Output of a DFT surrogate.

Compound	Symmetry	System	Method	Remark	Result
BiVO4 (010) (C2/c) grown on Ca4P2O (110) (I4/mmm)	-	-	ML-r2SCAN+rVV10 with HSE06 band edges	-	valence band offset E_v(BiVO4) − E_v(Ca4P2O) -2.69 eV
FeIr4	I4/m, no. 87	-	ML-r2SCAN+rVV10	-	estimated E_gap 0.00 eV
HfTi19Ni3Bi6Sb2	Pmmm, no. 47	-	ML-r2SCAN	-	enthalpy of formation -0.33 eV atom⁻¹
Zr2InSi2(100) surface	P4/mbm, no. 127	-	ML-r2SCAN	-	work function 4.13 eV
TaN (11-20) (P-6m2)/ScN (100) (Fm-3m) junction, lattice match 2	-	-	ML-r2SCAN+rVV10	this method failed a lab check	interface separation energy 2.48 J/m^2
BaCa2In4O9	Cmm2	-	ML-r2SCAN	-	estimated E_gap 2.10 eV
marcasite-type OsTe2	-	-	ML-r2SCAN	-	shear modulus G 86 GPa
Bi3SbSe6(0001) surface	R-3m, no. 166	-	ML-r2SCAN+rVV10	-	ionization energy 5.89 eV
LiZrAg2SbSe5	C2/c, no. 15	-	ML-r2SCAN	-	high-frequency dielectric constant ε_∞ (r2SCAN) 13.0
amorphous In48La21Mg16Sn15 oxide	-	-	ML-r2SCAN+rVV10	a learned potential made the glass	tensile modulus 103 GPa
YVO4(110) surface	Pnma, no. 62	-	ML-r2SCAN	-	specific surface energy 0.85 J/m^2
K8Mg7BeNb8O32(11-20) surface	P-62m, no. 189	from the bulk band edges	ML-HSE06	-	ionization energy 5.88 eV
Bi(BF4)3	P63/m, no. 176	hydrogen interstitial defect, under the most favorable growth conditions for the defect	ML-r2SCAN with HSE06 band edges	further charges may be stable	defect formation enthalpy with the Fermi energy at midgap 0.62 eV
CuThNTe	P4/nmm	-	ML-r2SCAN	without LO-TO splitting	ω_max(Γ) 528 cm-1
Hf12Fe2Ni5Ge14	P4/mbm, no. 127	-	ML-r2SCAN	-	electrical resistivity at 300 K 96 μΩ·cm
amorphous Ca70Ge18Hf12 oxide	-	-	ML-r2SCAN	a learned potential made the glass	static dielectric constant 13.3
Ba2YGaTe5	P222	Ag on Ga's site, in the growth that favours it most	ML-r2SCAN+rVV10 with HSE06 band edges	further charges may be stable	defect formation enthalpy with the Fermi energy at midgap 0.50 eV
CsGdMo2O8	Pbcn, no. 60	vacancy on the gadolinium sublattice, under the most favorable growth conditions for the defect	ML-r2SCAN with HSE06 band edges	further charges may be stable	defect formation enthalpy with the Fermi energy at midgap 4.23 eV
beta-Co	-	dilute solid solution of platinum	ML-r2SCAN	-	E_sol relative to the pure solute element -0.08 eV
Bi2TeP2Se2S3	P21, no. 4	-	ML-r2SCAN+rVV10	-	m_h 1.10 m_0
K2Te3S(001) surface	P21, no. 4	-	ML-r2SCAN+rVV10	-	ionization energy 4.42 eV
NiAl (110)/X2 oxyorthosilicate-structured Y2SiO5 (001)	-	-	ML-r2SCAN+rVV10 with HSE06 band edges	-	electron Schottky barrier 2.95 eV
Ca2La2AlRe2H15	P1	-	ML-r2SCAN	-	m_h 4.7 m_0
MgCd7SeS7	P63mc, no. 186	temperature: 300	ML-r2SCAN+rVV10	-	direction-averaged phonon thermal conductivity of the isotopically pure crystal at 300 K from the Boltzmann transport equation with r2SCAN 6.2 W/m·K
Ca2YSi2	C2/m, no. 12	-	ML-r2SCAN	-	ω_p 1.42 eV
pyrochlore Y2Pt2O7	-	temperature: 300	ML-r2SCAN	-	direction-averaged phonon thermal conductivity of the isotopically pure crystal at 300 K from the Boltzmann transport equation with r2SCAN 20.4 W/m·K
Hf7ZrSe16	I-4m2, no. 119	-	ML-HSE06	-	clamped-ion dielectric permittivity ε(∞) 9.1
SrGa2O4	P21, no. 4	-	ML-r2SCAN	-	ε(0) 9.7
Ba2AsRbSe5	Cmc21	As on Ba's site	ML-r2SCAN+rVV10 with HSE06 band edges	further charges may be stable	(+/0) donor level above the valence band 0.83 eV
amorphous Mg58Al30Zr12 oxide	-	-	ML-r2SCAN with HSE06's shift	a learned potential made the glass; this method failed a lab check	estimated band gap energy by the Tauc method 5.19 eV
ScRh2Zn	P4/mmm, no. 123	-	ML-r2SCAN	-	enthalpy of formation -0.81 eV atom⁻¹
La2AgSi	Amm2, no. 38	-	ML-r2SCAN	-	estimated E_gap 0.00 eV